ML-HSE06 + spin-orbit coupling predicts that Hg0.5Zn0.5Se/In0.6875Al0.25Ga0.0625As, pseudomorphic on InP(110) (remark: this method failed a lab check) has a valence band offset of the first layer with respect to the second layer of -0.42 eV.

ML-r2SCAN+rVV10 predicts that NaSbTeSe (#160) (remark: without LO-TO splitting) has a highest-frequency Γ mode without LO–TO splitting of 186 cm^-1.

ML-r2SCAN+rVV10 predicts that melt-quenched amorphous Ge12Se48Nb40 (remark: a learned potential made the glass) has a density of 5.89 g cm⁻³.

ML-r²SCAN gives the Hf-Ta-Mo-Ir compound Hf2Ta2Mo3Ir (#216) an estimated band gap of 0.00 eV.

ML-r2SCAN with HSE06 band edges predicts that the MgGa2/SiGe(100) metal-semiconductor junction (remark: this method failed a lab check) has an E_c − E_F at the interface of 0.58 eV.

ML-r2SCAN+rVV10 predicts that WSF4 (I4) has a K_0 of 16.0 GPa.

ML-r²SCAN predicts that Th5CSb3 (#193) has an α_V/3 at room temperature of 9.6 10⁻⁶/K.

ML-r²SCAN gives YAgOSe (#4) a hole eff. mass of 0.84 mₑ.